Neural-network predictions for real and hypothetical materials (not first-principles results)

Within ML-r2SCAN shifted to the HSE06 gap, Ca7Al22O40 (Cm) is found to have an Abbe coefficient of 66.
Within ML-r2SCAN shifted to the HSE06 gap + spin-orbit coupling, Rb2BiBr5 (Pnma, No. 62) is found to have an Abbe coefficient of 9.0.
NaZr3TcAgF18 (C2, No. 5) was studied in ML-r2SCAN shifted to the HSE06 gap, where its Abbe coefficient equals 51.4.
Y6Be2Zn7Se18 (P-42m, No. 111) was studied in ML-r2SCAN+rVV10 shifted to the HSE06 gap, where its Abbe coefficient equals 10.6.
Within ML-r2SCAN shifted to the HSE06 gap, Li5CuO4 (C2/m) is found to have an Abbe coefficient of 11.0.
Ba2Ca2GeF10 (C2/m, No. 12) was studied in ML-r2SCAN+U shifted to the HSE06 gap, where its Abbe coefficient equals 48.1.
Within ML-r2SCAN shifted to the HSE06 gap, CaZrGeO5 (Pmm2, No. 25) is found to have an Abbe coefficient of 44.9.
Within ML-r2SCAN+rVV10 shifted to the HSE06 gap, CsNa5Br6 (C2/m, No. 12) is found to have an Abbe coefficient of 36.2.
RbNa2VCl6 (R3, No. 146) was studied in ML-r2SCAN+rVV10 shifted to the HSE06 gap, where its Abbe coefficient equals 31.3.
C10H14Br2Ba (P-1, No. 2) was studied in ML-r2SCAN+rVV10 shifted to the HSE06 gap, where its Abbe coefficient equals 35.5.
Within ML-r2SCAN shifted to the HSE06 gap, Na4Y6SnO14 (P-1, No. 2) is found to have an Abbe coefficient of 37.0.
Y2TiO5(O2) (P21/m, No. 11) was studied in ML-r2SCAN+rVV10 shifted to the HSE06 gap, where its Abbe coefficient equals 34.9.
Within ML-r2SCAN+U shifted to the HSE06 gap, TlPbCuSiO4 (P21/c) is found to have an Abbe coefficient of 13.9.
AgTaF6 (C2/m) was studied in ML-r2SCAN shifted to the HSE06 gap, where its Abbe coefficient equals 51.9.
Within ML-r2SCAN shifted to the HSE06 gap + spin-orbit coupling, RbSbGeO4 (P21/m, No. 11) is found to have an Abbe coefficient of 25.1.
BaPu8Cd7Cl48 (P312, No. 149) was studied in ML-r2SCAN+rVV10 shifted to the HSE06 gap, where its Abbe coefficient equals 16.6.
AgPaN2 (R-3m, No. 166) was studied in ML-r2SCAN shifted to the HSE06 gap, where its Abbe coefficient equals 10.3.
C14Cl10F2N2O2 (P21/c, No. 14) was studied in ML-r2SCAN+rVV10 shifted to the HSE06 gap, where its Abbe coefficient equals 11.3.
Within ML-r2SCAN shifted to the HSE06 gap, YCd2Ga7B8F36 (C2/c, No. 15) is found to have an Abbe coefficient of 17.3.
Within ML-r2SCAN shifted to the HSE06 gap, ZnCsIrF6 (P-31c) is found to have an Abbe coefficient of 64.
CaYFeTiO6 (Pc, No. 7) was studied in ML-r2SCAN+U shifted to the HSE06 gap, where its Abbe coefficient equals 19.5.
Rb6PbCl8 (R-3) was studied in ML-r2SCAN+rVV10 shifted to the HSE06 gap, where its Abbe coefficient equals 33.3.
Within ML-r2SCAN+rVV10 shifted to the HSE06 gap, C40H24CuBr6O6 (P-1) is found to have an Abbe coefficient of 17.0.
KCe(CO3)2 (C2/c, No. 15) was studied in ML-r2SCAN+U shifted to the HSE06 gap, where its Abbe coefficient equals 68.
Within ML-r2SCAN+rVV10 shifted to the HSE06 gap, C13H14ClN5 (P-1, No. 2) is found to have an Abbe coefficient of 17.5.
Within ML-r2SCAN+rVV10 shifted to the HSE06 gap, Ge12H20S6O2 (P-1) is found to have an Abbe coefficient of 15.2.
Within ML-r2SCAN shifted to the HSE06 gap, CaNdAlO4 (R3m, No. 160) is found to have an Abbe coefficient of 47.0.
SrW2(PO4)2 (P21/c, No. 14) was studied in ML-r2SCAN shifted to the HSE06 gap, where its Abbe coefficient equals 22.8.
Ge13H9CoBiO5 (C2/c, No. 15) was studied in ML-r2SCAN+rVV10 shifted to the HSE06 gap, where its Abbe coefficient equals 8.0.
Within ML-r2SCAN shifted to the HSE06 gap, TlInTe2O8 (C2/m, No. 12) is found to have an Abbe coefficient of 21.6.
Within ML-r2SCAN shifted to the HSE06 gap, Sr2InCu3O6 (P4/mmm, No. 123) is found to have an Abbe coefficient of 8.5.
Within ML-r2SCAN shifted to the HSE06 gap, Cr4Se5Cl2 (I4cm, No. 108) is found to have an Abbe coefficient of 7.1.